Rough figures, taken from calculations and perturbed at random.

According to approximate HSE06, the association energy (neutral pair from neutral constituents, energy cost of separating the pair) for the (Si_Ga + H_i) complex in zincblende gallium monophosphide (F-43m, No. 216) equals about 2.3 eV.
Turning to Al on B's site next to Be on B's site in h-BN (P63/mmc), the approximate HSE06 association energy (neutral pair from neutral constituents, energy cost of separating the pair) amounts to about 0.70 eV.
Applied to the (C_O + Hf_Al) complex in sapphire (aluminum(III) oxide), approximate HSE06 gives the association energy (neutral pair from neutral constituents, energy cost of separating the pair) as 3.9 eV.
In approximate HSE06, the association energy (neutral pair from neutral constituents, energy cost of separating the pair) associated with the (v_O + H_i) complex in sapphire (aluminum(III) oxide) is about 2.17 eV.
Approximate HSE06 association energy (neutral pair from neutral constituents, energy cost of separating the pair) for the (Ta_Sn + H_i) complex in rutile tin(IV) oxide: -0.44 eV.
Our approximate HSE06 estimate of the association energy (neutral pair from neutral constituents, energy cost of separating the pair) for the (Sn_Ga + v_O) complex in indium gallium zinc oxide (InGaZnO4) (P2/m, No. 10, alloy with ordered site occupancy) is 1.4 eV.
